Estimates, from a fitted model

For each compound: ML-estimated elastic constant C11 [GPa]; ML-estimated enthalpy of formation from the elements [eV/atom]; ML-estimated point of fusion [kelvin]
cubic Tl<sub>0.08</sub>Ag<sub>0.92</sub>Cl (Fm-3m, no. 225), 54 -0.67 644
Al1 Pt2 Zn1, 269 -0.8 1714
B2 La1, 278 -0.55 2166
Cd2Hf, 151 -0.14 1317
F6 Se1, 8.9 -1.6 154
Co1 Fe1 Ga3 Gd9 O20, 211 -3.2 2059
Pt<sub>0.9</sub>Ru<sub>0.1</sub>, 347 0.03 1810
Rb3CdCoI4Cl3, 26.6 -1.4 721
Ce1 Dy1 In5, 110 -0.54 1464
Cr<sub>1.28</sub>Ni<sub>0.72</sub>, 273 0.01 1535
Sr3CoSb2Se9, 59 -1.0 1060
Pr<sub>0.1</sub>Gd<sub>0.9</sub>, 63 -0.10 1425
EuTi<sub>0.82</sub>Nb<sub>0.18</sub>O<sub>3</sub>, 300 -3.4 2064
Ba1 H8 Zn3, 48.0 -0.19 628
cubic Mo<sub>3</sub>Sb<sub>6.3</sub>Te<sub>0.7</sub> (Im-3m, no. 229), 183 -0.13 1503
ZrSn3, 125 -0.45 1323